Surrogate-model predictions

| crystal | symmetry | system | functional | remark | result |
|---|---|---|---|---|---|
| quartz (O2Si) | P3221 | defect pair of O-site Se and O-site Te | surrogate HSE06 hybrid DFT | shallow levels aren't counted | transition level above valence band (+3/+2) 0.14 eV |
| monoclinic Ga2O3 | - | defect pair of Ga-site Ge and O-site Si | ML-HSE06 hybrid DFT | - | binding energy (positive if they attract) (Ge_Ga(+1) + Si_O(+2) → Ge_Ga–Si_O(+3)) -0.42 eV |